Estimates, from a fitted model

For each compound: ML-estimated bulk modulus [gigapascals]; ML-estimated Debye temperature [K]; ML-estimated atomic volume Ω [Å^3]; ML-estimated thermal conductivity [W/mK]
Sr(HO)2 | 31.8 340 11.96 8.1
Y0.07Er0.93AsO4 | 143 440 12.94 8.0
Ca1 Ge3 Ni1 | 81 310 18.24 28.4
Ba1 Br1 H1 O1 | 29.5 180 21.0 1.64
W0.53Mo0.47B2 (P6_3/mmc, #194) | 313 680 8.79 49.3
HgS0.28Se0.72 | 57 150 27.1 0.71
P6 Se1 | 20.6 260 21.8 4.54
As4 Pd5 Rh4 | 175 270 14.62 13.8
Be2 N6 Sn3 Sr1 | 139 490 12.59 5.7
Ca1 Co1 Sb2 Zn1 | 59 250 22.0 3.48
In9 P4 Sb5 | 57 230 29.8 5.9
Ba1 Br3 | 23.5 150 32.4 0.66
K2 Se3 Zn2 | 29.6 220 27.0 1.27
Os2 P1 | 318 360 13.54 17.1
Al6 H28 Mg5 | 34.2 610 10.49 5.8
Bi1 Fe1 Mn1 | 59 220 18.70 6.3
C2 Ni1 Sr1 | 89 400 14.94 5.5
La2 S6 W1 | 59 260 23.1 1.48
C2 Cs2 Mg1 O6 (R-3m, #166) | 41.9 270 15.28 1.72
Br11 Cs1 Ga2 Ge1 Pd1 | 12.5 130 33.1 0.54
H4WC5N2O7 | 15.0 270 11.88 2.53
Ni3 O1 | 184 380 10.09 24.2
Co1 Ga5 Gd1 | 92 350 17.36 32.9
Au0.9Zn0.1 | 158 160 16.66 93